Estimates, from a fitted model

For each compound: ML-estimated band gap [eV]; ML-estimated Debye temperature θ_D [kelvin]; ML-estimated highest phonon frequency [meV]; ML-estimated polycrystalline shear modulus [GPa]
Ba2ScNbS6: 1.2, 302, 54.1, 36
PbCl1.9O0.1: 4.1, 142, 37.3, 11
LaCsSe4: 1.8, 175, 30.2, 14
Ca2FeCAsO3: 1.3, 379, 156, 39
RbSnPS5: 2.6, 204, 71.1, 11
Pd0.99Tb0.01Se2: 0.59, 200, 33.5, 21
Ho1.8Y0.2Ti2O7: 3.6, 530, 98.1, 100
CsPb2Cl3Br2: 4.1, 126, 25.2, 8
Ca4MgTi2N6: 2.4, 525, 99.0, 58
HfS1.84Se0.16: 1.7, 232, 41.5, 27
Na0.7Li0.3TaSiO5: 4.8, 473, 144, 59
KSb(ZrS3)2: 1.8, 234, 48.2, 17
ZnSe9: 1.8, 163, 34.3, 10
Yb(BO2)3: 4.5, 591, 181, 72
Na6Tb3V5S20: 1.6, 236, 59.5, 12
Na2CsP: 1.0, 194, 25.1, 9
CaCl1.5Br0.5: 7.1, 229, 31.7, 12
Li0.8Cs1.2CdGeS4: 3.2, 212, 55.8, 13
Na3Y3GeSb2S11: 2.3, 260, 47.5, 19
Mn0.2Ca0.8O: 4.0, 582, 57.1, 75
Ga0.24In0.76As0.134Sb0.866: 0.25, 221, 27.6, 25
Ga0.8Hg0.1Sb0.9Te0.2: 0.62, 227, 29.2, 27
TiBi2MoO8 (I-4): 2.7, 302, 114, 38
Ce3Si2NO8: 3.5, 455, 139, 58